Surrogate-model predictions

Li3CdAsS (R-3m), neutral sulfur-site vacancy (VS), S-rich chemical potentials | ML-r²SCAN+rVV10 | defect formation enthalpy ΔHf: 5.02 eV